compound  space group  theory  unscreened plasma energy of the conduction electrons [eV]
Ti6VGa5  P2/m  ML-r²SCAN  2.03
LaNi2Ir  R-3m  ML-r²SCAN  2.91
La3Mg3PdGe2  P-62m, #189  ML-r²SCAN  1.99
V4Ti3Cr2  C2/m, #12  ML-r²SCAN  3.28
LaZr2Ga2  I4/mmm, #139  ML-r²SCAN  3.85
Ti3Mn2Zr  P4/mmm, #123  ML-r²SCAN  4.11
Mo2CrB2  P4/mbm, #127  ML-r²SCAN  3.70
Ag2RhGa  P4/mmm, #123  ML-r²SCAN  4.61
Sc4CdGeN2  P-6m2, #187  ML-r²SCAN  3.85
MoOs  Pm-3m, #221  ML-r²SCAN  8.00
BaMg4Pd  Pmma, #51  ML-r²SCAN  3.91
CePdAl3  I-4m2, #119  ML-r²SCAN  3.57